Surrogate-model predictions

4H-SiC, Te on C's site next to interstitial F by ML-estimated HSE06 => equilibrium binding energy at the valence band's top -0.42 eV